- Pb3GeO5 in P21, Bi on Pb's site: ML-DFT-HSE06 (remark: further charges may be stable) (0/+) level relative to the valence band maximum 3.07 eV
- Ba2ZrTe4 in Pbam: ML-DFT-HSE06 estimated bandgap energy 0.83 eV
- a-S-Se-Ge (12 at.% Se and 9 at.% Ge, balance S): ML-r2SCAN+D3 (remark: a learned potential made the glass) ΔE_form -0.03 eV/atom
- Imma SiB3(010) with a P63/mmc Mg(0001) overlayer: ML-r2SCAN+rVV10 (remark: this method failed a lab check) ideal work of separation (W_sep) 2.04 J m⁻²
- Hf1 O4 Sn1 in Cm: ML-DFT-r2SCAN (remark: without LO-TO splitting) top zone-centre optical mode 761 cm^-1
- a-Al-Hf-Sr-Sc-O (cation ratio Al:Hf:Sr:Sc = 44:23:20:13): ML-r2SCAN+rVV10 (remark: a learned potential made the glass) modulus of elasticity 110 GPa
- Ni3IrO5 in Pmn21: ML-r2SCAN+U bulk elastic modulus 193 GPa
- PbZrxHf1−xO3 (x = 0.25)/SrZrxHf1−xO3 (x = 0.5) heterojunction on a (001) BaSnO3 substrate: an ML model of a dielectric-dependent hybrid with spin–orbit coupling (remark: this method failed a lab check) valence band lineup (PbZr0.25Hf0.75O3 measured from SrZr0.5Hf0.5O3) 1.19 eV
- B4 Ho1 Ru2 Y1 in Amm2: ML-DFT-r2SCAN (remark: 4f levels left out) estimated bandgap energy 0.00 eV
- In0.5Ga0.5P/AlAs0.8125Sb0.1875 on Ge(110): ML-HSE06 with spin–orbit coupling (remark: this method failed a lab check) valence band lineup (In0.5Ga0.5P measured from AlAs0.8125Sb0.1875) -0.33 eV
- C1 Mg1 N2 in R-3m: ML-r2SCANh static dielectric constant ε0 7.3
- a-Ge25.2La11.9O52.2N10.7: ML-DFT-r2SCAN (remark: a learned potential made the glass) estimated electronic gap counting tail states 3.14 eV